triclinic Y₃CrTi₃O₁₂ (P1)
functional: ML-r2SCAN+U
hole density of states mass: 7.2 m_e

orthorhombic Cs₂Li₂ZrSe₄ (C222)
functional: ML-r2SCAN+rVV10
hole density of states mass: 1.70 m_e